Surrogate-model predictions for known or invented materials.

We ran ML-DFT-HSE06 on Rb2TiTe3O12 (R-3m, No. 166) and found that its estimated least direct gap is 3.8 eV.

We ran ML-DFT-r2SCAN on ZnBeS2 (Pna2_1, No. 33) (temperature: 300 K) and found that its isochoric heat capacity is 2.0 MJ/(m³ K).

We ran ML-r2SCAN+rVV10 on ReTe2Cl4 (I-4, No. 82) and found that its hole mass (in the ab plane) is 10 m_e.

When KSe3O6Br (R-3, No. 148) (temperature: 300 K) is calculated with ML-DFT-r2SCAN, the lattice thermal diffusivity is 0.5 mm²/s.

When CsIn3SO2 (P6_3/mmc, No. 194) is calculated with ML-DFT-r2SCAN, the zero point energy is 37 meV/atom.

We ran ML-r2SCAN with HSE06's shift on Zr0.93La0.07O0.94N0.68 glass (remark: a learned potential made the glass; this method failed a lab check) and found that its refractive index at 633 nm is 2.53.

We ran ML-r2SCAN shifted to the HSE06 gap on Sr4Cr2Ge3S10 (P1) and found that its birefringence at long wavelengths is 0.17.

We ran ML-DFT-r2SCAN on Ca2NiN2 (I4/mmm) (at 300 K) and found that its median free path (heat carriers) is 32 nm.

We ran ML-DFT-r2SCAN on CaZn2Hg2S5 (Cm) and found that its total infrared intensity is 3308 km/mol.

We ran ML-DFT-r2SCAN on HfZn3Mn8 (P3m1) and found that its hydrostatic bulk modulus is 76 GPa.

We ran ML-r2SCAN+rVV10 on Zn3In3HgBiAs4 (P4/mmm, No. 123) and found that its longitudinal sound speed is 3.4 km/s.

We ran ML-DFT-HSE06 on C3H6ClNO (P2_1/c, No. 14) and found that its estimated least direct gap is 6.1 eV.

When Tm3Hf8Nb9Rh12 (C2/m, No. 12) is calculated with ML-DFT-r2SCAN, the states at Fermi level is 0.59 per eV per atom.

When Ba3PtSn3 (C2/m, No. 12) is calculated with ML-DFT-r2SCAN, the lowest plasma frequency is 1.2 eV.

We ran ML-r2SCAN+U+rVV10 shifted to the HSE06 gap on VBr3 (P-31c, No. 163) and found that its refractive index at 589 nm (across c) is 2.3.

We ran ML-DFT-r2SCAN on CaLa2Sc (Pnna, No. 52) and found that its resistivity times mean free path along best axis is 23 ×10⁻¹⁶ Ω m².

When Mg6Te2Se2SO (Pbam) is calculated with ML-r2SCAN+rVV10, the electron mass (along c) is 0.3 m_e.

When Sc3Au4Ag4 (Immm, No. 71) is calculated with ML-DFT-r2SCAN, the interband ε2 (3 eV) is 9.

When ordered RbSr0.75Ca0.25Bi (P-42m, No. 111) is calculated with ML-r2SCAN+rVV10, the Young's modulus is 23 GPa.

We ran ML-DFT-r2SCAN on La2Ba3 (Cmce, No. 64) and found that its reflectance (550 nm) is 63 %.

When FrRbSiSeS2 (C2/m, No. 12) is calculated with ML-r2SCAN+rVV10 shifted to the HSE06 gap, the birefringence at 589 nm is 0.15.

We ran ML-r2SCAN+rVV10 on Sr6P2NS (P2_1/c, No. 14) and found that its highest plasma frequency is 1.1 eV.

When BiSnRhO4 (P2_1, No. 4) is calculated with ML-r2SCAN+rVV10 and r2SCAN, the hole polaron mass is 2.6 m_e.

When K3SbO4 (Cmc2_1, No. 36) (temperature: 300 K) is calculated with ML-r2SCAN+rVV10, the frequency below which heat is carried (90%) is 224 cm-1.

We ran ML-DFT-r2SCAN on CaMg4Zn (Pmma, No. 51) and found that its estimated band gap with spin-orbit coupling is 0.0 eV.

When S56Se35Si9 glass is calculated with ML-r2SCAN+rVV10 (remark: a learned potential made the glass), the mean coordination is 2.

When Zn6H2KN3O7 (P2_1/m, No. 11) is calculated with ML-r2SCAN+rVV10 shifted to the HSE06 gap, the onset of direct absorption at 1 per μm is 4.1 eV.

We ran ML-r2SCAN+rVV10 shifted to the HSE06 gap on Ag3TaTe3O (R3m, No. 160) and found that its refractive index at 589 nm (across c) is 3.2.

We ran ML-r2SCAN+U shifted to the HSE06 gap on Hf2Sc6Ti3Al4Ni5O30 (R3, No. 146) and found that its direct absorption at 589 nm is 0 per μm.

We ran ML-DFT-r2SCAN on K3VO3S (R3c) and found that its widest phonon gap is 352 cm-1.

We ran ML-DFT-r2SCAN on LaCo6Al2 (Pmmm, No. 47) and found that its net magnetic moment is 0.95 μB/atom.

We ran ML-DFT-r2SCAN on Mg8Zn2Ti (Immm, No. 71) and found that its interband ε2 (1.5 eV) is 47.